* tetragonal HfO2 (100)/Sr3SiO (100) stack: ML-r2SCAN+rVV10 with HSE06 band edges valence band step from the substrate to the film -4.86 eV
* CaSe (100)/AlInP2 (100) [zincblende (110)] stack: ML-r2SCAN+rVV10 with HSE06 band edges valence band step from the substrate to the film -0.44 eV
* ScPtSb (110)/SrMoO4 (101) stack: ML-r2SCAN+rVV10 with HSE06 band edges valence band step from the substrate to the film 4.77 eV
* Cs2PtC2 (11-20)/AgAlS2 (110) stack, lattice match 2: ML-r2SCAN+rVV10 with HSE06 band edges valence band step from the substrate to the film 2.09 eV
* P41212 TeO2(100) on P43212 ZnP2(001): ML-r2SCAN+rVV10 with HSE06 band edges valence band step from the substrate to the film -1.60 eV
* R-3m SrCN2(01-12) on I-42d MgSiAs2(100), fit 2: ML-r2SCAN+rVV10 with HSE06 band edges valence band step from the substrate to the film -1.82 eV
* Fm-3m ZrO2(110) on Cmce KO(111): ML-r2SCAN+rVV10 with HSE06 band edges valence band step from the substrate to the film -1.35 eV
* CaS (100)/PtS (110) stack, lattice match 3: ML-r2SCAN+rVV10 with HSE06 band edges valence band step from the substrate to the film -1.07 eV
* CuInS2 (110)/PbS (110) stack, lattice match 3: ML-r2SCAN+rVV10 with HSE06 band edges valence band step from the substrate to the film -0.24 eV
* InGaP2 (100) [zincblende (110)]/trigonal La2O3 (0001) stack, lattice match 2: ML-r2SCAN+rVV10 with HSE06 band edges valence band step from the substrate to the film 2.31 eV
* SnSe (010) [Cmcm]/GaSb (100) stack, lattice match 4: ML-r2SCAN+rVV10 with HSE06 band edges valence band step from the substrate to the film -0.49 eV
* HfS3 (001)/Hf2N2S (0001) stack: ML-r2SCAN+rVV10 with HSE06 band edges valence band step from the substrate to the film -1.08 eV
* P4/mbm KAlF4(001) on P42/mnm ZnF2(100): ML-r2SCAN+rVV10 with HSE06 band edges valence band step from the substrate to the film 2.50 eV
* HfS3 (001)/MgF2 (100) stack: ML-r2SCAN+rVV10 with HSE06 band edges valence band step from the substrate to the film 4.97 eV
* I4mm Pb2ZrTiO6(100) [perovskite (110)] on Cc Cu2GeSe3(010): ML-r2SCAN+rVV10 with HSE06 band edges valence band step from the substrate to the film -2.31 eV
* AlGaN2 (010) [wurtzite (10-10)]/SnTe (100) stack: ML-r2SCAN+rVV10 with HSE06 band edges valence band step from the substrate to the film -2.68 eV